orthorhombic GeAsSF3 (Imm2, #44) by ML-r²SCAN+rVV10 and r²SCAN → largest squared electromechanical coupling factor for thickness-shear vibration 11.3 %
Ca2Ga2GeO7 (P21) by ML-r²SCAN → largest squared electromechanical coupling factor for thickness-shear vibration 2.1 %
cubic MgTiCoGa (F-43m, #216) by ML-r²SCAN → largest squared electromechanical coupling factor for thickness-shear vibration 1.4 %
orthorhombic Lu3Mg4AlF20 (C2221, #20) by ML-r²SCAN → largest squared electromechanical coupling factor for thickness-shear vibration 0.4 %
tetragonal Li2FeGeSe4 (I-42m, #121) by ML-r²SCAN and PBEsol+U → largest squared electromechanical coupling factor for thickness-shear vibration 0.5 %
Al(OH)3 (P212121) by ML-r²SCAN → largest squared electromechanical coupling factor for thickness-shear vibration 0.3 %
rhombohedral PdTiS3 (R3c, #161) by ML-r²SCAN+U and HSE06 → largest squared electromechanical coupling factor for thickness-shear vibration 7.6 %
rhombohedral Bi2Te2Se (R3m, #160) by ML-r²SCAN+rVV10 and r²SCAN → largest squared electromechanical coupling factor for thickness-shear vibration 1.1 %
In10Mo3O24 (C2) by ML-r²SCAN → largest squared electromechanical coupling factor for thickness-shear vibration 2.7 %
cubic MgZn7S8 (F-43m, #216) by ML-r²SCAN → largest squared electromechanical coupling factor for thickness-shear vibration 0.5 %
tetragonal Be3Al2SiS8 (P-4, #81) by ML-r²SCAN and PBEsol+U → largest squared electromechanical coupling factor for thickness-shear vibration 0.4 %
monoclinic K2Rb8TeW2S10 (Cc, #9) by ML-r²SCAN → largest squared electromechanical coupling factor for thickness-shear vibration 1.0 %